Machine-learning estimates for possibly hypothetical materials.

We ran ML-r²SCAN with HSE06 band edges on a palladium vacancy (VPd) in orthorhombic Pd2HfO6 (Pmn2_1, #31) (remark: further charges may be stable) and found that its transition level ε(+/0) measured from the VBM is 0.84 eV.

When a (110) slab of cubic LaMgAgZn (F-43m, #216) is calculated with ML-r2SCAN meta-GGA, the surface energy per unit area is 0.89 J/m2.